Estimates, from a fitted model

For each compound: ML-estimated minimum direct gap [eV]; ML-estimated formation enthalpy [eV/atom]; ML-estimated atomic volume Ω [Å³]; ML-estimated thermal conductivity [W m⁻¹ K⁻¹]
Zn3AsN 1.05 -0.17 14.7 3.43
Cs2AgBiBr5.6I0.4 2.49 -1.23 37 0.311
Tl2In2Te3O 1.05 -0.59 29 0.465
GdFe2O4 1.07 -2.39 12.5 3.65
CdH4B6S2N4 4.21 -0.59 12.7 4.42
SrAg2GeTe4 0.71 -0.55 30 0.52
CsBeAsS4 3.13 -0.84 26 1.54
(CH3ClH3)3Bi2F9 5.05 -0.97 11.8 0.95